# Values estimated by a neural network for real and hypothetical materials (not simulated directly)

## orthorhombic CaCd2F6 in Cmce, (131) surface plane
ML-r²SCAN results
ionisation energy: 8.26 eV

## rhombohedral Sn2TaTe2 in R-3m
ML-r²SCAN+rVV10 results
formation energy from the elements: -0.17 eV atom⁻¹

## OsO2 on ZnO(0001)
ML-r²SCAN with HSE06 band edges results
remark: this method failed a lab check
n-SBH: 0.98 eV

## RhTe2/single-layer MoS2 junction
ML-r²SCAN+rVV10 with HSE06 band edges results
remark: this method failed a lab check
n-SBH: 0.81 eV

## amorphous Si55La32Sr9Y4 oxide
an ML model of a learned potential results
mass density: 4.07 g/cm³

## tetragonal NbMo2O6 in P-421m
ML-r²SCAN+U results
formation energy from the elements: -2.37 eV atom⁻¹

## amorphous Zn0.61Hf0.23Ni0.16 alloy
ML-r²SCAN results
remark: a learned potential made the glass
mass density: 9.93 g/cm³

## cubic LiO in Pa-3
ML-HSE results
estimated band gap: 5.25 eV

## Rh40Ga19Ge21 in I4/m
ML-r²SCAN results
rigidity modulus: 59 GPa

## Fe3(PO4)4 in P21/c
ML-r²SCAN, quasi-harmonic to first order results
average linear CTE at room temperature (r2SCAN): 10.4 10⁻⁶/K

## triclinic NaCa4Ge2ON5 in P-1
ML-r²SCAN results
bulk modulus: 93 GPa

## Ba2GaAg5S6 in C2/m, Ba on Ga's site, in the growth that favours it most
ML-r²SCAN with HSE06 band edges results
remark: further charges may be stable
midgap formation energy: 1.86 eV